Calculated results with some random noise added

monoclinic HfO2 (space group P21/c), Al on Hf's site next to Nb on Hf's site by approximate hybrid DFT (HSE06) => pair binding energy for Al_Hf⁻¹ + Nb_Hf⁰ → (Al_Hf–Nb_Hf)⁻¹ (positive = bound) -0.15 eV